Surrogate-model predictions

Formula & Space group & Case & Theory & Remark & Result \\
\hline
monoclinic ZrO₂ & - & nearest-neighbor Se_O–Si_O pair & estimated HSE06 & - & binding energy of the complex for neutral pair from neutral constituents (> 0 is attractive) 1.07 eV \\
InGaZnO₄ & P2/m & nearest-neighbor Ta_In–Ta_Zn pair, ordered arrangement of the alloy atoms & ML-predicted HSE06 & - & binding energy of the complex for (Ta_In–Ta_Zn)³⁺ from Ta_In²⁺ + Ta_Zn⁺ (> 0 is attractive) -0.32 eV \\
polar orthorhombic HfO₂ & - & Nᵢ migration, 1- charge state & ML-r2SCAN & - & migration barrier 0.87 eV \\
GaN & - & nearest-neighbor Si_Ga–Feᵢ pair & ML-estimated HSE06 & shallow levels aren't counted & trap level E_t − E_v (2+/3+) 0.35 eV \\
rutile TiO2 & P42/mnm & Ge on Ti's site next to S on O's site & ML-predicted HSE06 & - & binding energy of the complex for (Ge_Ti–S_O)²⁺ from Ge_Ti⁰ + S_O²⁺ (> 0 is attractive) 0.18 eV \\
monoclinic Ga₂O₃ & - & nearest-neighbor Si_Ga–Si_O pair & ML-HSE06 & shallow levels aren't counted & trap level E_t − E_v (3+/5+) 2.01 eV \\
ZnO & - & nearest-neighbor As_Zn–Mnᵢ pair & ML-HSE06 & - & binding energy of the complex for (As_Zn–Mnᵢ)⁴⁺ from As_Zn²⁺ + Mnᵢ²⁺ (> 0 is attractive) -1.28 eV \\
4H-SiC & P63mc & Au on C's site next to Cu on C's site & surrogate HSE06 & - & binding energy of the complex for E_F at the VBM (> 0 is attractive) 0.76 eV \\
2H-WS₂ & P6₃/mmc & nearest-neighbor As_S–N_S pair & ML-HSE06 & - & binding energy of the complex for E_F at midgap (> 0 is attractive) -0.25 eV \\
C & Fd-3m & Ga on C's site next to interstitial Cu & surrogate HSE06 & - & binding energy of the complex for (Ga_C–Cuᵢ)²⁻ from Ga_C⁻ + Cuᵢ⁻ (> 0 is attractive) -0.26 eV \\
alpha-quartz SiO₂ & - & nearest-neighbor Li_Si–V_O pair & surrogate HSE06 & shallow levels aren't counted & trap level E_t − E_v (2-/-) 5.35 eV \\
ordered zinc-blende SiGe & - & Pᵢ migration, neutral charge state & surrogate r2SCAN & - & migration barrier 0.76 eV \\